# A fitted model's guesses

Sr6PoSe5 [Cmmm]
functional: ML-DFT-r2SCAN
B/G: 1.5

VCrRhPt [Pmmm]
functional: ML-DFT-r2SCAN
modulus of elasticity in tension: 292 GPa